# Neural-network predictions for materials that may not exist (not simulated directly)

| Compound | Theory | Remark | Work of separation [J/m²] |
|---|---|---|---|
| hexagonal molybdenum diselenide (0001) grown on cubic strontium fluoride (111) | ML-r2SCAN+rVV10 | this method failed a lab check | 0.29 |